1L TiS3 in contact with W(111) | ML-r2SCAN+rVV10 | unrelaxed interfacial cleavage energy: 5.54 J m⁻²
ZrAlMnO5 (No. 1) | ML-r2SCAN+U (remark: without LO-TO splitting) | highest Γ-point phonon frequency: 786 cm⁻¹